ML estimates for known or invented materials:

Compound  Space group  Method  Hole density-of-states effective mass [m0]
Rb3GeF7  P4/mbm, #127  ML-r²SCAN  11.2